Mg2Y on a ZnO(0001) substrate; ML-DFT (r2SCAN); interface energy -7.08 J/m²
BiCu2SbS4 (No. 8); ML-r²SCAN+rVV10; bulk modulus 50.1 GPa
amorphous Ni3Ta33Zr64; ML-DFT (r2SCAN) (remark: a learned potential made the glass; the modulus is about 15% above a fully relaxed glass's); Young's modulus 76 GPa
HfSiS/1L ZrS3; ML-r²SCAN+rVV10; unrelaxed work of separation 0.31 J/m²
ordered Ba1.5Sr0.5Sc2O5 (No. 14), N replacing O (NO), in the growth that favours it most; ML-r²SCAN with HSE06 band edges (remark: further charges may be stable); formation energy with Fermi level in mid gap 1.50 eV
potassium barium gold sulfide KBa4AuS4 (No. 139), antisite Ba on the S sublattice (BaS), in the growth that favours it most; ML-r²SCAN with HSE06 band edges (remark: further charges may be stable); formation energy with Fermi level in mid gap 2.74 eV
Tm4Ti2Ni2Ge (Immm), (112) surface; ML-DFT (r2SCAN); surface energy 1.43 J/m²
titanium oxide Ti5O7 (No. 12), (010) surface; ML-DFT (r2SCAN); work function 2.43 eV
Ge2Si (No. 12), Ge-site vacancy (VGe), in the growth that favours it most; ML-r²SCAN with HSE06 band edges (remark: further charges may be stable); formation energy with Fermi level in mid gap 2.86 eV
amorphous Si44Al31Ta25 oxynitride with 7% N; an ML model of a learned potential; density 3.79 g/cm³
amorphous Sb11Ge8Se72Te9; ML-r²SCAN with HSE06's shift (remark: a learned potential made the glass; this method failed a lab check); estimated Tauc gap 1.24 eV
ordered ZnSe0.25S0.75 (No. 215); ML-hybrid DFT (HSE06); estimated band gap 3.03 eV
β′-NbRu(101)/hexagonal MoSe2(0001) contact; ML-r²SCAN+rVV10 with HSE06 band edges (remark: this method failed a lab check); electron barrier 0.56 eV
Sc3GaAsP3O16 (C2/c); ML-r²SCAN+U; hole mass 6.5 m_e
lanthanum rhenium oxide LaRe2O5 (No. 71), (103) surface; ML-DFT (r2SCAN); surface energy 1.11 J/m²
erbium tantalum manganese phosphide Er6Ta5Mn36P24 (No. 174); ML-DFT (r2SCAN); plasma frequency 1.04 eV
Pt3Pb on an InGaAs2(001) substrate; ML-DFT (r2SCAN); interface energy -0.19 J/m²
barium hafnium nitride BaHfN2 (No. 129), Nb replacing Hf (NbHf); ML-hybrid DFT (HSE06) (remark: further charges may be stable); transition level above valence band (0/-1) 2.58 eV
lithium lutetium oxide LiLuO2 (No. 34); ML-DFT (r2SCAN) (remark: without LO-TO splitting); highest zone-center phonon 635 cm⁻¹
V3Ge on Si(111), with segregated Mo; ML-r²SCAN with HSE06 band edges (remark: this method failed a lab check); electron barrier 0.41 eV
lanthanum ruthenium boride La3Ru8B6 (No. 69), (011) surface; ML-DFT (PBEsol); work function 3.56 eV
ZrTaSi (I4/mmm); ML-DFT (PBEsol); formation energy -0.72 eV per atom
amorphous Lu0.9Ti0.1O1.55 on Ga2AsP; ML-r²SCAN with hybrid band edges (remark: a learned potential made the glass; this method failed a lab check); electron barrier 1.50 eV
sodium silver chloride NaAgCl2 (No. 166); ML-DFT (r2SCAN); electronic permittivity by r2SCAN 3.12